These calculated values have been blurred a little, so none is exact.

In this work, the free energy of grain boundary segregation for Sb in Ag at 600 K at the approximate r2SCAN level is -0.1 eV.
Approximate r2SCAN (VASP, relaxed, force limit: 0.01) predicts the bulk-to-site segregation energy for B for Ge in the film (site 5, with 2 Ti, 2 Ge and 2 Si as neighbours) at a contact of amorphous Ti0.50(Si,Ge)0.50 on Si0.5Ge0.5, wide sample 9 to be 0.0 eV.
At the approximate r2SCAN+rVV10 with HSE06 band edges level, the conduction band step from PdSe₂ to WS₂ for monolayer tungsten disulfide stacked on monolayer palladium diselenide is about 0.44 eV.
Using approximate r2SCAN with HSE06 band edges, we find that the electron barrier height for WSi2 on Ga2AsSb(001) (remark: this method failed a lab check: a barrier's change between two contacts on one III–V crystal; this method failed a lab check: a barrier's change between two nitrides or other such compounds on Si or Ge) is 0.2 eV.
For In0.3125Al0.25Ga0.4375As/In0.1875Ga0.8125As0.8125P0.1875 on InP(001), the approximate HSE06 with spin–orbit coupling conduction band step from In₀.₃₁₂₅Al₀.₂₅Ga₀.₄₃₇₅As to In₀.₁₈₇₅Ga₀.₈₁₂₅As₀.₈₁₂₅P₀.₁₈₇₅ is about -0.10 eV.
Property: valence band step from Mg₀.₀₆₂₅Zn₀.₉₃₇₅O to Mg₀.₃₇₅Zn₀.₆₂₅O; system: a Mg₀.₃₇₅Zn₀.₆₂₅O/Mg₀.₀₆₂₅Zn₀.₉₃₇₅O heterostructure, pseudomorphic on In₀.₁₂₅Ga₀.₈₇₅N(0001) (remark: this method failed a lab check: barrier for holes); approximate HSE06 with spin–orbit coupling value: -0.44 eV.
System: the Fm3̄m manganese sulfide (100)/Pnma antimony selenide (101) interface; functional: approximate r2SCAN+rVV10 with HSE06 band edges; conduction band step from Sb₂Se₃ to MnS: about 2.06 eV.
In the approximate LDA (Quantum ESPRESSO, on a learned potential's structure) description of the C-doped Ru (112̄2) GB (interstitial site 1), the E_seg per defect is about -1.3 eV.
The value we adopt for the approximate r2SCAN highest TS energy among impurity hops of diffusion of the Sc_Y-Vac_Y complex in bixbyite O₃Y₂ (q = -3) is 2.33 eV.
Within approximate r2SCAN+rVV10 with HSE06 band edges, the electron barrier height for titanium (0001) on potassium chloride (110) comes to about 1.11 eV.
The approximate HSE06 functional places the binding energy for Fermi level at the valence band maximum (energy cost of separating the pair) for a Zn-vacancy complex in diamond cubic Si at 2.6 eV.
Question: For crystalline W3TiN4 on amorphous ZrO2 with 2 O/nm² between them (remark: a learned potential made the glass), what is the unrelaxed work of separation in approximate r2SCAN? Answer: about 3.61 J/m2.
